Estimates from a network trained on simulations for materials that may not exist (not simulated directly).

We ran ML-DFT (r2SCAN) on SnAlZn2Rh4 (P4/mmm) and found that its E_form is -0.70 eV/atom.
We ran ML-DFT (r2SCAN) on VMgS2 (C2/m) and found that its E_form is -1.46 eV/atom.
We ran ML-r2SCAN+rVV10 on Li (110) on a CaO (110) substrate (remark: this method failed a lab check) and found that its work of separation W_sep is 1.48 J/m^2.
We ran ML-r2SCAN with HSE06 band edges on Ru2Si on β-Ga2O3(-201) (remark: this method failed a lab check) and found that its Schottky barrier height for electrons is 0.16 eV.
We ran ML-r2SCAN+rVV10 on amorphous Cu31Nb27Hf23Si19 oxide (remark: a learned potential made the glass) and found that its formation energy E_f is -2.76 eV/atom.
We ran ML-DFT (r2SCAN) on MgKSb (P4/nmm) and found that its average linear thermal expansion coefficient at room temperature is 20.3 10⁻⁶/K.
When Pt3Sn (111) on a polar orthorhombic hafnia-structured HfO2 (100) substrate is calculated with ML-r2SCAN+rVV10 with HSE06 band edges, the Schottky barrier height for electrons is 2.35 eV.
When a film of amorphous Y0.9Sc0.1O1.5 on GaN is calculated with ML-r2SCAN with hybrid band edges (remark: a learned potential made the glass; this method failed a lab check), the conduction-band edge of the insulator above that of the semiconductor is 1.38 eV.
We ran ML-DFT (r2SCAN) on ReEr2C2 (Pnma) and found that its modulus of rigidity is 85 GPa.
When tetragonal CoPt (100)/monoclinic MgGeO3 (110) is calculated with ML-r2SCAN+rVV10 with HSE06 band edges (remark: this method failed a lab check), the Schottky barrier height for electrons is 0.67 eV.
When Ni4Ag3SrO12 (Im-3) is calculated with ML-r2SCAN+U, the plasma frequency ωp is 2.65 eV.
When largely disordered AgW on top of amorphous Al2O3, with 7 interfacial O atoms per nm² is calculated with ML-DFT (r2SCAN) (remark: a learned potential made the glass; this method failed a lab check), the eWF is 5.13 eV.
When a film of amorphous La0.9Y0.1O1.5 on GaN is calculated with ML-r2SCAN with hybrid band edges (remark: a learned potential made the glass; this method failed a lab check), the conduction-band edge of the insulator above that of the semiconductor is 1.67 eV.
When interstitial H in AlS (R3m) is calculated with an ML model of the study of a defect (r2SCAN+rVV10, against HSE06's band edges) (remark: further charges may be stable), the defect formation energy E_f (EF at midgap, most favorable chemical potentials) is 1.53 eV.
When amorphous W0.48La0.27In0.25O2.22 is calculated with ML-DFT (r2SCAN) (remark: a learned potential made the glass), the static dielectric constant ε0 is 14.6.
When chalcopyrite CuAlTe2 (110)/cubic AlAs (110) is calculated with ML-r2SCAN+rVV10 (remark: this method failed a lab check), the work of separation W_sep is 1.39 J/m^2.